Properties predicted by machine learning for real and hypothetical materials.

With ML-r²SCAN+rVV10, we obtain for a film of tetragonal BaWO4(101) on calcium ferrite-type SrIn2O4(100) (remark: this method failed a lab check) an ideal work of separation of 1.3 J/m^2.